Properties predicted by machine learning for known or invented materials

VCu<sub>6</sub>Sb [P4/mmm] by ML-r²SCAN => predicted electronic band gap 0.00 eV
Zn2Al2PN5 [P21], (011) surface by ML-r2SCAN+rVV10 => ionisation energy 5.35 eV
3C-Ag(100)/cubic lithium bromide (100) contact, fit 2 by ML-r2SCAN+rVV10 with HSE06 band edges (remark: this method failed a lab check) => n-type SBH 2.81 eV
LuGaO<sub>3</sub> [Pnma], V<sub>Lu</sub> migration, ion charge: 3, path: the easiest by ML-r2SCAN on a learned potential's paths => E<sub>mig</sub> 3.46 eV
LaGa0.75Sc0.25O3/CaZr0.75Ti0.25O3 on SrTiO3(001) by an ML model of a dielectric-dependent hybrid+SOC (remark: this method failed a lab check) => CBO (CaZr<sub>0.75</sub>Ti<sub>0.25</sub>O<sub>3</sub> − LaGa<sub>0.75</sub>Sc<sub>0.25</sub>O<sub>3</sub>) -1.76 eV
Sm6Fe4Cu2O15 [Ima2] by ML-r2SCAN+U+rVV10 => formation enthalpy -2.69 eV per atom
Nd3CuGeS7 [P63] by ML-r²SCAN (remark: 4f levels left out) => predicted electronic band gap 1.99 eV
cubic YbHg(111)/rock-salt niobium nitride (100) by ML-r2SCAN+rVV10 (remark: this method failed a lab check) => work of separation 1.66 J m⁻²